Estimated by a model fitted to DFT

According to estimated r2SCAN+rVV10, the hexagonal ThIr<sub>5</sub> (10-10)/rhombohedral MgPSe<sub>3</sub> (0001) interface (remark: this method failed a lab check: work of separation) has a work of separation W<sub>sep</sub> of 2.2 J m⁻².
At the estimated r2SCAN+rVV10 level, the cubic RuAl (110)/orthorhombic ScAlO<sub>3</sub> (100) interface (remark: this method failed a lab check: work of separation) shows a work of separation W<sub>sep</sub> of 1.7 J m⁻².
According to estimated r2SCAN+rVV10, Ce(111) on ZrSi(111) (FeB structure) (remark: this method has passed no lab check, and failed one on pairs that react) has a work of separation W<sub>sep</sub> of 2.6 J m⁻².
At the estimated r2SCAN+rVV10 level, Fm-3m Ir(110) on P3121 BiPO4(10-10) (remark: this method failed a lab check: work of separation) shows a work of separation W<sub>sep</sub> of 1.6 J m⁻².
At the estimated r2SCAN+rVV10 level, the cubic AgBr (100)/hexagonal SrAs (10-10) interface shows a work of separation W<sub>sep</sub> of 1.3 J m⁻².
At the estimated r2SCAN+rVV10 level, the orthorhombic SrGa<sub>2</sub>Te<sub>4</sub> (110)/orthorhombic Ca<sub>3</sub>AsN (110) interface shows a work of separation W<sub>sep</sub> of 1.2 J m⁻².
According to estimated r2SCAN+rVV10, Cmcm NiB(010) on P63/mmc Na3P(10-10) (remark: this method failed a lab check: work of separation) has a work of separation W<sub>sep</sub> of 0.9 J m⁻².
At the estimated r2SCAN+rVV10 level, the cubic CsF (100)/cubic IrP<sub>3</sub> (100) interface shows a work of separation W<sub>sep</sub> of 0.3 J m⁻².
According to estimated r2SCAN+rVV10, the Cu<sub>3</sub>Au (111)/Nb<sub>2</sub>C (01−11) interface (remark: this method has passed no lab check, and failed one on pairs that react) has a work of separation W<sub>sep</sub> of 3.1 J m⁻².
At the estimated r2SCAN+rVV10 level, Pnma BaH2(001) on Pnma GeS(100) shows a work of separation W<sub>sep</sub> of 0.5 J m⁻².
At the estimated r2SCAN+rVV10 level, the orthorhombic TaB (010)/tetragonal Ta<sub>2</sub>B (001) interface shows a work of separation W<sub>sep</sub> of 5.5 J m⁻².
According to estimated r2SCAN+rVV10, the tetragonal CsN<sub>3</sub> (110)/tetragonal Th<sub>2</sub>N<sub>2</sub>Te (101) interface has a work of separation W<sub>sep</sub> of 0.6 J m⁻².
According to estimated r2SCAN+rVV10, the hexagonal MnTe (0001)/tetragonal LaOF (101) interface has a work of separation W<sub>sep</sub> of 0.5 J m⁻².
According to estimated r2SCAN+rVV10, R-3m CdCN2(01-12) on P2/c ScTaO4(010) has a work of separation W<sub>sep</sub> of 1 J m⁻².
At the estimated r2SCAN+rVV10 level, TaTe₂(201̄) on top of BaNiO₃(101̄0) (remark: this method failed a lab check: work of separation) shows a work of separation W<sub>sep</sub> of 0.4 J m⁻².
At the estimated r2SCAN+rVV10 level, P4/nmm LaSF(001) on Fd-3m Ge(100) shows a work of separation W<sub>sep</sub> of 1 J m⁻².